Machine-learning estimates, not calculations

| formula | symmetry | system | method | result |
|---|---|---|---|---|
| 4H-carborundum | P6_3mc | complex of substitutional vanadium on the C site and a Si vacancy defect | surrogate HSE | complex binding energy (positive = bound) for EF = Ev + Eg/2 4.38 eV |
| monoclinic hafnium(IV) oxide | P2_1/c | (C_Hf–Li_i) defect complex | ML-predicted HSE | complex binding energy (positive = bound) for C_Hf^-4 + Li_i^+1 -> (C_Hf-Li_i)^-3 2.8 eV |